Estimated by a model fitted to DFT

lead telluride (111) covered by niobium(110); estimated r²SCAN+rVV10 (remark: this method failed a lab check: work of separation); work of separation: 1.99 J/m²
Pm-3m SrHg(100) on Fddd SrN6(011); estimated r²SCAN+rVV10 (remark: this method failed a lab check: work of separation); work of separation: 0.73 J/m²